Properties predicted by machine learning for real and hypothetical materials (not calculations).

Calculations on Ba$_2$NbPdRh$_3$O$_{13}$ (Cmcm) with ML-r²SCAN yield a bulk modulus K of 129 GPa.
Calculations on Zn$_2$Si$_3$ (Pbcn) with ML-r²SCAN yield a high-frequency relative permittivity of 15.9.